Neural-network predictions for known or invented materials.

a-Ge₃₇Se₆₃
functional: ML-r2SCAN+D3
remark: a learned potential made the glass
predicted gap without tail states: 1.59 eV

amorphous 40.2La₂O₃·38.4Al₂O₃·12.5SiO₂·8.9TiO₂
functional: ML-r2SCAN
remark: a learned potential made the glass
predicted gap with tail states: 3.89 eV

amorphous Si44Ta35Y21 oxynitride with 7% N
functional: ML-r2SCAN
remark: a learned potential made the glass
predicted gap with tail states: 3.49 eV

amorphous S66Sc20Al14 oxide
functional: ML-HSE06
remark: a learned potential made the glass
predicted gap with tail states: 5.55 eV

amorphous Y74Si26 oxide
functional: ML-r2SCAN
remark: a learned potential made the glass
predicted gap with tail states: 4.34 eV

amorphous 54MgO·46SrO
functional: ML-HSE06
remark: a learned potential made the glass
predicted gap with tail states: 4.11 eV

a-Ti-Si-O-N (cation ratio Ti:Si = 58:42, N/(N+O) = 0.06)
functional: ML-HSE06
remark: a learned potential made the glass
predicted gap with tail states: 3.68 eV

a-Ge₂₇Se₅₂S₂₁
functional: ML-HSE06
remark: a learned potential made the glass
predicted gap without tail states: 2.55 eV